ML estimates for possibly hypothetical materials:

According to an ML model of a learned potential, amorphous Si60Al31Ti9 oxide has a mass density ρ<sub>m</sub> of 2.38 g/cc. According to an ML model of a learned potential, glassy Si<sub>0.42</sub>Ta<sub>0.34</sub>La<sub>0.24</sub>O<sub>2.05</sub> has a mass density ρ<sub>m</sub> of 5.15 g/cc. At the ML model of a learned potential level, amorphous Si84Y16 oxide shows a mass density ρ<sub>m</sub> of 2.61 g/cc. According to an ML model of a learned potential, amorphous Si12Se6Ga10Te72 has a mass density ρ<sub>m</sub> of 5.00 g/cc.